Surrogate-model predictions

hexagonal V2GaC (0001) grown on cubic CuAu3 (111) was studied in ML-estimated r²SCAN+rVV10, where its work of separation equals 4.5 J/m².

Within ML-estimated r²SCAN+rVV10, Ce(001) on Al2O3(0001) (corundum structure) (remark: this method failed a lab check: a work of adhesion's change between two substrates) is found to have a work of separation of 1.9 J/m².

Within ML-estimated r²SCAN+rVV10, the Sr-ended strontium hafnate (101) (orthorhombic perovskite type)–yttrium (0001) interface (remark: this method failed a lab check: a work of adhesion's change between two substrates) is found to have a work of separation of 1.4 J/m².

Pm-3m CoAl(110) on Cmcm DyCl3(001) was studied in ML-estimated r²SCAN+rVV10 (remark: this method failed a lab check: work of separation), where its work of separation equals 0.6 J/m².